Estimates from a network trained on simulations for possibly hypothetical materials.

ML-r2SCAN+rVV10 run on cubic ZnSe(100)/cubic BaZrO3(100) interface finished: interface dipole = 1.03 eV
ML-r2SCAN+rVV10 run on hexagonal AlN(10-10)/hexagonal MoS2(0001) interface finished: interface dipole = 0.21 eV
ML-r2SCAN+rVV10 run on orthorhombic Ag2GeO3(010)/rhombohedral NaInSe2(10-14) interface finished: interface dipole = 1.05 eV
ML-r2SCAN+rVV10 run on cubic PrH2(110)/trigonal Er2O2Se(0001) interface finished: interface dipole = -0.60 eV
ML-r2SCAN+rVV10 run on Pm-3m Ti3AlN(110) on Fd-3m C(110) finished: interface dipole = -2.46 eV
ML-r2SCAN+rVV10 run on orthorhombic ZnSiN2(100)/tetragonal AgAlS2(101) interface finished: interface dipole = -0.47 eV
ML-r2SCAN+rVV10 run on trigonal BaMg2As2(10-11)/trigonal SnSe2(0001) interface finished: interface dipole = -1.63 eV
ML-r2SCAN+rVV10 run on MgCu2-type YPt2(111)/rhombohedral MgPdF6(01-12) interface finished: interface dipole = -3.79 eV
ML-r2SCAN+rVV10 run on P4/nmm NdOBr(001) on P3221 SiO2(01-11) finished: interface dipole = -1.00 eV
ML-r2SCAN+rVV10 run on cubic SrZrO3(100)/MgZnF4(001) (I41/a) interface finished: interface dipole = -1.90 eV
ML-r2SCAN+rVV10 run on monoclinic Ba3P14(011)/β-SiB3(010) interface finished: interface dipole = -0.85 eV
ML-r2SCAN+rVV10 run on rhombohedral RbTbSe2(0001)/trigonal BaMg2Sb2(10-11) interface finished: interface dipole = -1.17 eV
ML-r2SCAN+rVV10 run on half-Heusler YNiSb(100)/tetragonal Cu2CdSnS4(001) interface finished: interface dipole = -0.94 eV
ML-r2SCAN+rVV10 run on CsCl-type TiRe(110)/cubic Si(110) interface, fit 2 finished: interface dipole = -0.07 eV
ML-r2SCAN+rVV10 run on Fm-3m NbN(100) on P21/m TiS3(10-1) finished: interface dipole = -2.03 eV
ML-r2SCAN+rVV10 run on orthorhombic SiSe2(110)/rhombohedral Cs2O(10-14) interface finished: interface dipole = 1.36 eV